Estimates from a network trained on simulations for materials that may not exist (not calculations).

## monolayer h-BN on AuIn2(111)
ML-r²SCAN+rVV10 results
unrelaxed W_sep: 0.28 J/m2

## In0.1875Ga0.8125P0.625Sb0.375/GaAs heterojunction, pseudomorphic on GaAs(001)
ML-HSE06 with spin–orbit coupling results
remark: this method failed a lab check
valence band offset of the first layer with respect to the second layer: 0.37 eV

## Ta4V2Ge3Nb3 in C2/c
ML-DFT (r2SCAN) results
estimated bandgap energy: 0.00 eV

## La3MnGa3Te10 in Cmme
ML-DFT (r2SCAN) results
estimated bandgap energy: 0.80 eV

## Ge(111) with a ScRh3 overlayer
ML-r²SCAN with HSE06 band edges results
remark: this method failed a lab check
electron injection barrier: 0.58 eV

## monoclinic Na4Ni7(PO4)6 in Cm, #8
ML-r²SCAN+U results
CBM effective mass: 23.8 m_0

## La4Mo3WN12 in C2/c, interstitial W
ML-hybrid DFT (HSE06) results
remark: further charges may be stable
(+/0) CTL above the VBM: 2.40 eV

## monoclinic YHfTlCu2O6 in C2, #5
ML-DFT (r2SCAN) results
effective mass (holes): 2.97 m_0